Formula  Functional  Remark  Predicted optical band gap Eg from the Tauc plot [eV]
melt-quenched amorphous Al-Ga-Si-O (cation ratio Al:Ga:Si = 51:41:8)  ML-r2SCAN with HSE06's shift  a learned potential made the glass; this method failed a lab check  4.32